Surrogate-model predictions

| formula | functional | remark | result |
|---|---|---|---|
| Pm-3n Mo3Si(110) on Imm2 Cu2GeTe3(010) | estimated r²SCAN+rVV10 | - | separation work 2.74 J/m2 |
| cubic SrPd2(111) with a bcc Nb(110) overlayer | estimated r²SCAN+rVV10 | - | separation work 2.39 J/m2 |
| orthorhombic IrGe(001) with a tetragonal Co2B(211) overlayer | estimated r²SCAN+rVV10 | - | separation work 3.34 J/m2 |
| orthorhombic Y4C5(100) with a tetragonal FePd(101) overlayer | estimated r²SCAN+rVV10 | - | separation work 2.03 J/m2 |
| hexagonal Ti2InN(0001) with a cubic NiMnSb(111) overlayer | estimated r²SCAN+rVV10 | - | separation work 3.62 J/m2 |
| cubic BAs(110) with an orthorhombic P2O5(100) overlayer | estimated r²SCAN+rVV10 | - | separation work 0.44 J/m2 |
| β-NaN3(01-12) with a δ-Ni2Si(101) overlayer | estimated r²SCAN+rVV10 | this method failed a lab check: work of separation | separation work 0.62 J/m2 |
| interface between K(110) and TiAl-terminated Ti3AlN(111) | estimated r²SCAN+rVV10 | this method has passed no lab check, and failed one on pairs that react | ideal work of separation (W_sep) 1.02 J/m2 |
| β-BaO2H2(001) with a tetragonal Fe2B(101) overlayer | estimated r²SCAN+rVV10 | this method failed a lab check: work of separation | separation work 0.94 J/m2 |
| I-42d ZnSnSb2(101) on Pnma TlF3(010) | estimated r²SCAN+rVV10 | - | separation work 1.45 J/m2 |
| hexagonal LaGa2(0001) with a body-centered tetragonal In(101) overlayer | estimated r²SCAN+rVV10 | - | separation work 2 J/m2 |
| tetragonal Ni2B(101) with an AuCu3-type TmIn3(111) overlayer | estimated r²SCAN+rVV10 | - | separation work 3.06 J/m2 |
| orthorhombic Y4C5(110) with an orthorhombic Cu2GeTe3(010) overlayer | estimated r²SCAN+rVV10 | - | separation work 1.34 J/m2 |
| hexagonal Cd(0001) with an AlB2-type YbSi2(11-20) overlayer | estimated r²SCAN+rVV10 | - | separation work 1.02 J/m2 |
| Fd-3m LaPt2(111) on C2/c Nb2O5(100) | estimated r²SCAN+rVV10 | this method failed a lab check: work of separation | separation work 2.09 J/m2 |
| Fd-3m YNi2(111) on P43212 SiO2(100) | estimated r²SCAN+rVV10 | this method failed a lab check: work of separation | separation work 3.72 J/m2 |
| cubic Rb2Se(110) with a cubic SrF2(110) overlayer | estimated r²SCAN+rVV10 | - | separation work 0.61 J/m2 |
| hexagonal AlN(10-10) with a tetragonal ZnGa2S4(100) overlayer | estimated r²SCAN+rVV10 | - | separation work 0.5 J/m2 |
| γ′-Cu3Al(100) with a tetragonal InBi(102) overlayer | estimated r²SCAN+rVV10 | - | separation work 1.16 J/m2 |
| hexagonal NiAs(10-10) with an orthorhombic FeAl6(100) overlayer | estimated r²SCAN+rVV10 | - | separation work 2.23 J/m2 |
| tetragonal CuInSe2(101) with a hexagonal Tc(0001) overlayer | estimated r²SCAN+rVV10 | this method failed a lab check: work of separation | separation work 2.13 J/m2 |
| AlB2-type ThNi2(10-10) with a cubic RuAl(111) overlayer | estimated r²SCAN+rVV10 | - | separation work 5.45 J/m2 |
| Ce(111) on Pd2Si(10−11) (Fe2P structure) | estimated r²SCAN+rVV10 | this method has passed no lab check, and failed one on pairs that react | ideal work of separation (W_sep) 3.05 J/m2 |
| orthorhombic Nb5B6(010) with a tetragonal Fe2B(001) overlayer | estimated r²SCAN+rVV10 | - | separation work 4.57 J/m2 |